Properties predicted by machine learning for known or invented materials (not calculations)

crystal & symmetry & functional & E$_f$ [eV/atom] \\
\hline
Mg$_3$HgO$_4$ & P$\bar{3}$m1 & ML-r²SCAN+U & -2.27 \\
AlMnB$_4$ & I4$_1$md & ML-r²SCAN+U & -0.16 \\
TbAuP2 & P-42c & ML-r2SCAN & -0.87 \\
Ho-Pd-Rh compound Ho$_{3}$PdRh$_{3}$ & C2/m & ML-r2SCAN & -0.87 \\
DyTiO4 & I41/amd & ML-r2SCAN & -3.25 \\
La3Lu4V4SbO21 & Fmm2 & ML-r²SCAN+rVV10 & -3.25 \\
Nd$_3$Li$_4$Si$_4$ & Immm & ML-r2SCAN & -0.61 \\
K2ThCl6 & C2/c & ML-r²SCAN+rVV10 & -2.50 \\